Neural-network predictions for real and hypothetical materials:

ML-r²SCAN run on Sc4Pt7Ge2 [Pbam] finished: shear modulus = 65 GPa